Surrogate-model predictions

[ML-r²SCAN+rVV10] Na(110) on LaInO3(100) (orthorhombic perovskite structure) (remark: this method failed a lab check: a work of adhesion's change between two substrates): ideal work of separation (W_sep) = 1.16 J/m^2
[ML-r²SCAN+rVV10] VN(100) on a Zr₃AlN(021) substrate: separation work = 3.58 J/m^2